ML-r²SCAN gives Pd₂CuAg in No. 123 a ρ(300 K) of 3.4 uOhm cm. ML-GGA-PBEsol predicts that LiFeP in P4/nmm has a ρ(300 K) of 45 uOhm cm. ML-r²SCAN predicts that LaOsFe3 in I-4m2 has a ρ(300 K) of 68 uOhm cm. ML-r²SCAN gives V₂Fe₂BRu in No. 216 a ρ(300 K) of 58 uOhm cm. ML-r²SCAN gives PrSn₃ in No. 221 a ρ(300 K) of 25 uOhm cm. ML-r²SCAN gives ScBeCu3Pd in P-3 a ρ(300 K) of 20 uOhm cm. ML-r²SCAN predicts that Na2Tb3InPo3Pt in C2/m has a ρ(300 K) of 102 uOhm cm. ML-r²SCAN gives Zn₄GaSi₃ in No. 115 a ρ(300 K) of 15 uOhm cm. ML-r²SCAN gives Be₃Al in No. 119 a ρ(300 K) of 5 uOhm cm. ML-r²SCAN gives Ba₆CuIn₂N in No. 12 a ρ(300 K) of 172 uOhm cm. ML-r²SCAN gives Sc2VGaPd4Au4 in I4/mmm a ρ(300 K) of 30 uOhm cm. ML-PBEsol + spin-orbit coupling gives HfIn₃ in No. 59 a ρ(300 K) of 22 uOhm cm. ML-GGA-PBEsol predicts that Hf₄AlC₂O in No. 187 has a ρ(300 K) of 22 uOhm cm. ML-r²SCAN predicts that YGaAg₂ in No. 139 has a ρ(300 K) of 26 uOhm cm. ML-r²SCAN gives GaCo3Ni5Pd15 in R32 a ρ(300 K) of 9 uOhm cm. ML-r²SCAN predicts that TiZn8Ga2Fe24 in Cmmm has a ρ(300 K) of 27 uOhm cm. ML-GGA-PBEsol gives Ta5Ni2B5 in P213 a ρ(300 K) of 57 uOhm cm. ML-PBEsol + spin-orbit coupling gives SrZnSi in No. 194 a ρ(300 K) of 68 uOhm cm. ML-r²SCAN predicts that La₃Zn₂NiAg in No. 166 has a ρ(300 K) of 111 uOhm cm. ML-r²SCAN gives CaNiAlN in No. 129 a ρ(300 K) of 22 uOhm cm. ML-GGA-PBEsol predicts that V2Co6IrRh3 in R-3m has a ρ(300 K) of 33 uOhm cm. ML-r²SCAN predicts that BaRh2Ge2 in I4/mmm has a ρ(300 K) of 21 uOhm cm. ML-GGA-PBEsol gives RhIn₃ in No. 136 a ρ(300 K) of 65 uOhm cm. ML-r²SCAN gives Ti₃VZn₂Ir₂ in No. 39 a ρ(300 K) of 67 uOhm cm.